{"compound": "MgBeSn2P4", "space_group": "I-4, no. 82", "system": "C_{P} center", "method": "ML-r²SCAN with HSE06 band edges", "remark": "further charges may be stable", "transition level above valence band (0/-1) [eV]": 0.1}
{"compound": "BaGaAlTe4", "space_group": "P4/nbm, no. 125", "system": "K_{Ba} center", "method": "ML-DD-RSH-CAM", "remark": "further charges may be stable", "transition level above valence band (0/-1) [eV]": 0.1}
{"compound": "Cu4HfSe4", "space_group": "I-42m", "system": "Hf vacancy", "method": "ML-HSE06", "remark": "further charges may be stable", "transition level above valence band (0/-1) [eV]": 0.7}
{"compound": "olivine-type dicalcium germanate", "system": "Sb_{Ge} center", "method": "ML-DD-RSH-CAM", "remark": "further charges may be stable", "transition level above valence band (0/-1) [eV]": 5.8}
{"compound": "olivine magnesium orthogermanate", "system": "Al_{Ge} center", "method": "ML-r²SCAN with HSE06 band edges", "remark": "further charges may be stable", "transition level above valence band (0/-1) [eV]": 2.0}
{"compound": "SnS2", "space_group": "P-3m1", "system": "Li on Sn's site", "method": "ML-HSE06", "remark": "further charges may be stable", "transition level above valence band (0/-1) [eV]": 0.9}
{"compound": "Lu6Hf3N10", "space_group": "Cmc21, no. 36", "system": "Y_{Hf} center", "method": "ML-HSE06", "remark": "further charges may be stable", "transition level above valence band (0/-1) [eV]": 0.1}
{"compound": "MgGeP2", "space_group": "I-42d", "system": "Co on Mg's site", "method": "ML-HSE06", "remark": "further charges may be stable", "transition level above valence band (0/-1) [eV]": 1.6}